# Machine-learning estimates for possibly hypothetical materials (not first-principles results)

two-layer Nb₂Se₆I was studied in ML-r²SCAN+rVV10 (remark: this method failed a lab check), where its separation energy per unit area equals 0.294 J/m2.
bilayer Th2PtS6 was studied in ML-r²SCAN+rVV10 (remark: this method failed a lab check), where its separation energy per unit area equals 0.344 J/m2.
bilayer NbNi2Te3 was studied in ML-r²SCAN+rVV10 (remark: this method failed a lab check), where its separation energy per unit area equals 0.357 J/m2.
two-layer NbWS₄ was studied in ML-r²SCAN+rVV10 (remark: this method failed a lab check), where its separation energy per unit area equals 0.381 J/m2.
two-layer TaAlTe₄ was studied in ML-r²SCAN+rVV10 (remark: this method failed a lab check), where its separation energy per unit area equals 0.311 J/m2.
two-layer GaSnTe₃ was studied in ML-r²SCAN+rVV10 (remark: this method failed a lab check), where its separation energy per unit area equals 0.286 J/m2.
Within ML-r²SCAN+rVV10, bilayer AuLiBr4 (remark: this method failed a lab check) is found to have a separation energy per unit area of 0.226 J/m2.
bilayer Zr5As2Se4 was studied in ML-r²SCAN+rVV10 (remark: this method failed a lab check), where its separation energy per unit area equals 0.382 J/m2.
Within ML-r²SCAN+rVV10, bilayer SiAs (remark: this method failed a lab check) is found to have a separation energy per unit area of 0.257 J/m2.
two-layer ReLi₂Cl₆ was studied in ML-r²SCAN+rVV10 (remark: this method failed a lab check), where its separation energy per unit area equals 0.217 J/m2.
two-layer Co(OH)₂ was studied in ML-r²SCAN+rVV10 (remark: this method failed a lab check), where its separation energy per unit area equals 0.621 J/m2.
bilayer PbBi2Te2S2 was studied in ML-r²SCAN+rVV10 (remark: this method failed a lab check), where its separation energy per unit area equals 0.291 J/m2.
two-layer GeAs₂S₆ was studied in ML-r²SCAN+rVV10 (remark: this method failed a lab check), where its separation energy per unit area equals 0.262 J/m2.
Within ML-r²SCAN+rVV10, two-layer FeCl₂ (remark: this method failed a lab check) is found to have a separation energy per unit area of 0.207 J/m2.
two-layer ZnY₂Te₄ was studied in ML-r²SCAN+rVV10 (remark: this method failed a lab check), where its separation energy per unit area equals 0.281 J/m2.
Within ML-r²SCAN+rVV10, two-layer MnAsTe₃ (remark: this method failed a lab check) is found to have a separation energy per unit area of 0.331 J/m2.
two-layer Li₂Te(OH)₆ was studied in ML-r²SCAN+rVV10 (remark: this method failed a lab check), where its separation energy per unit area equals 0.419 J/m2.
Within ML-r²SCAN+rVV10, two-layer NbNiAs₅ (remark: this method failed a lab check) is found to have a separation energy per unit area of 0.434 J/m2.
Within ML-r²SCAN+rVV10, two-layer CaC₄N₂H₈O₄ (remark: this method failed a lab check) is found to have a separation energy per unit area of 0.418 J/m2.
Within ML-r²SCAN+rVV10, two-layer Cr₃S₄ (remark: this method failed a lab check) is found to have a separation energy per unit area of 0.366 J/m2.
Within ML-r²SCAN+rVV10, two-layer GaSiTe₃ (remark: this method failed a lab check) is found to have a separation energy per unit area of 0.271 J/m2.
Within ML-r²SCAN+rVV10, bilayer GaZrTe (remark: this method failed a lab check) is found to have a separation energy per unit area of 0.416 J/m2.
Within ML-r²SCAN+rVV10, two-layer Nb₂PtS₆ (remark: this method failed a lab check) is found to have a separation energy per unit area of 0.352 J/m2.
two-layer Ti₃Po₂ was studied in ML-r²SCAN+rVV10 (remark: this method failed a lab check), where its separation energy per unit area equals 0.392 J/m2.
two-layer LiOH was studied in ML-r²SCAN+rVV10 (remark: this method failed a lab check), where its separation energy per unit area equals 0.307 J/m2.
two-layer GeAs₂O₃Br₂ was studied in ML-r²SCAN+rVV10 (remark: this method failed a lab check), where its separation energy per unit area equals 0.221 J/m2.
two-layer Ti₅P₂S₄ was studied in ML-r²SCAN+rVV10 (remark: this method failed a lab check), where its separation energy per unit area equals 0.396 J/m2.
the MgBr₂ bilayer (space group No. 164) was studied in ML-r²SCAN+rVV10 (remark: this method failed a lab check), where its separation energy per unit area equals 0.175 J/m2.
two-layer TiRhS₄ was studied in ML-r²SCAN+rVV10 (remark: this method failed a lab check), where its separation energy per unit area equals 0.386 J/m2.
bilayer LiAuI4 was studied in ML-r²SCAN+rVV10 (remark: this method failed a lab check), where its separation energy per unit area equals 0.247 J/m2.
Within ML-r²SCAN+rVV10, bilayer La2SnI2 (group 166) (remark: this method failed a lab check) is found to have a separation energy per unit area of 0.203 J/m2.
two-layer SnPS₃ was studied in ML-r²SCAN+rVV10 (remark: this method failed a lab check), where its separation energy per unit area equals 0.241 J/m2.